Estimates for ideal, clean interfaces

According to ML-r2SCAN+rVV10, cubic YIr₂ (111) deposited on cubic Ag₂O (110) (remark: this method failed a lab check: work of separation) has an interfacial work of separation of 3.9 J/m^2.

At the ML-r2SCAN+rVV10 level, Pm-3m NbRh3(100) on Im-3m K(100) shows an interfacial work of separation of 1.4 J/m^2.

According to ML-r2SCAN+rVV10, tetragonal TaP (103) deposited on cubic Pd (100) has an interfacial work of separation of 3.8 J/m^2.

According to ML-r2SCAN+rVV10, hexagonal CaIn₂P₂ (0001) deposited on rhombohedral Bi₂Te₃ (0001) has an interfacial work of separation of 0.9 J/m^2.

At the ML-r2SCAN+rVV10 level, orthorhombic Ru₂Si (010) deposited on rhombohedral CaCN₂ (01-12) (remark: this method failed a lab check: work of separation) shows an interfacial work of separation of 1 J/m^2.

At the ML-r2SCAN+rVV10 level, cubic TmMg (110) deposited on orthorhombic GdAlO₃ (100) (remark: this method failed a lab check: work of separation) shows an interfacial work of separation of 2.1 J/m^2.

At the ML-r2SCAN+rVV10 level, tetragonal Pd₄Se (110) deposited on monoclinic CoGe (001) shows an interfacial work of separation of 3.7 J/m^2.

According to ML-r2SCAN+rVV10, Ta(110) on ThO2(111) (fluorite structure) (remark: this method failed a lab check: a work of adhesion's change between two substrates) has an interfacial work of separation of 1.5 J/m^2.

At the ML-r2SCAN+rVV10 level, cubic La (100) deposited on tetragonal Ti₅Te₄ (110) shows an interfacial work of separation of 1.6 J/m^2.

At the ML-r2SCAN+rVV10 level, P-3m1 La2O2S(01-11) on P63mc AlN(10-10) shows an interfacial work of separation of 1.5 J/m^2.

At the ML-r2SCAN+rVV10 level, orthorhombic HfSi₂ (021) deposited on cubic Fe (110) shows an interfacial work of separation of 3.8 J/m^2.

According to ML-r2SCAN+rVV10, tetragonal CoSn₂ (100) deposited on orthorhombic TiGe₂ (111) has an interfacial work of separation of 1.6 J/m^2.